Approximate values from a learned model (not calculations)

Within ML-DFT-r2SCAN, orthorhombic NaSnMg (space group Pnma) is found to have a predicted Eg of 0.00 eV.
Within ML-DFT-r2SCAN, amorphous Sb49Al28Ti23 oxynitride with 14% N (remark: a learned potential made the glass) is found to have a ΔE_form of -2.19 eV/atom.
Within ML-r2SCAN+rVV10, Ru(0001) on AlF3(11−20) (rhombohedral trifluoride structure) (remark: this method failed a lab check) is found to have an interfacial cleavage energy of 0.40 J/m^2.
tetragonal Na4Bi4Pb3 (space group I4/mmm) was studied in ML-DFT-r2SCAN, where its formation energy per atom equals -0.22 eV/atom.
Within ML-r2SCAN+U and HSE06, tetragonal Mn2GeO4 (space group P4322) is found to have a static dielectric constant ε0 of 10.7.
Within ML-r2SCAN+U+rVV10, tetragonal Fr3CoCl5 (space group I4) is found to have a mh of 11.6 mₑ.
amorphous Si18.1Y13.1Ti4.3O64.5 was studied in ML-DFT-HSE06 (remark: a learned potential made the glass), where its predicted bandgap with tail states equals 4.72 eV.
Within ML-r2SCAN+D3, amorphous arsenic-antimony-tellurium (23 at.% As, 25 at.% Sb and 52 at.% Te) (remark: a learned potential made the glass) is found to have a ΔE_form of 0.06 eV/atom.
ScCu3 (space group R-3m) was studied in ML-DFT-r2SCAN, where its formation energy per atom equals -0.19 eV/atom.
Within ML-r2SCAN+D3, amorphous germanium-arsenic (32 at.% Ge and 68 at.% As) (remark: a learned potential made the glass) is found to have a predicted Eg excluding tail states of 1.33 eV.
CeRh6Ga4 (space group P-6m2) was studied in ML-DFT-r2SCAN, where its shear modulus μ equals 63 GPa.
monoclinic MgGaAlS2Se2 (space group C2) was studied in ML-r2SCAN+rVV10, where its average electron effective mass equals 0.32 mₑ.
Within ML-r2SCAN+rVV10 with HSE06 band edges, orthorhombic SrSi6N8(010) grown on cubic Si(110), lattice match 2 is found to have a valence band offset of SrSi6N8 with respect to Si of -1.87 eV.
Within ML-r2SCAN+rVV10, orthorhombic KAu3GeS4 (001) (space group Pbca) is found to have an ionisation energy of 5.22 eV.
Within ML-DFT-HSE06, monoclinic Bi2OsO6 (space group C2/c) is found to have a predicted Eg of 1.19 eV.
Within ML-DFT-r2SCAN, orthorhombic ZrPd2Au (space group Pmmn) is found to have a free-carrier plasma frequency of 4.50 eV.
I4/mcm SrS2(112) on Fm-3m RbI(110), fit 2 was studied in ML-r2SCAN+rVV10 with HSE06 band edges, where its valence band offset of SrS2 with respect to RbI equals 2.02 eV.
Within ML-r2SCAN+U and HSE06, orthorhombic KY2MnO5 (space group Immm) is found to have a high-frequency dielectric constant of 3.93.
Within ML-DFT-r2SCAN, Ni3Cu on amorphous Al2O3 (remark: a learned potential made the glass; this method failed a lab check) is found to have a gate electrode EWF of 4.37 eV.
cubic La2IrH6 (331) (space group Fm-3m) was studied in ML-DFT-r2SCAN, where its γ_surf equals 0.81 J/m^2.
Within ML-r2SCAN+rVV10, Ir(001) on Ta-ended Ta2N(0001) (ε-Fe2N structure) (remark: this method failed a lab check) is found to have an interfacial cleavage energy of 6.59 J/m^2.
Within ML-DFT-PBEsol, rhombohedral ZrTaBi2 (space group R-3m) is found to have a formation energy per atom of -0.03 eV/atom.
Within ML-r2SCAN with HSE06 band edges, a VH2 contact to InAlAs2(001) (remark: this method failed a lab check) is found to have an n-type barrier height of 0.41 eV.
tetragonal NbPt (101) (space group P4/mmm) was studied in an ML model of the study of adsorption in HSE06 (starting from r2SCAN's structures), where its ΔE_ads(CO) at the HSE06 level equals -2.09 eV.